# Neural-network predictions

| Formula | Space group | Theory | Surface energy [J/m²] |
|---|---|---|---|
| Mn₃Nb₃Zr(100) slab | Fd3̄m | ML-r²SCAN | 2.34 |